Properties predicted by machine learning for known or invented materials (not simulated directly)

ML-r2SCAN+rVV10 run on Gd2In3Sn3(103) surface in Pmmm, No. 47 finished: surface formation energy = 0.85 J m⁻²
ML-r2SCAN run on Ti3MnFe8(10-12) surface in P3m1, No. 156 finished: surface formation energy = 2.57 J m⁻²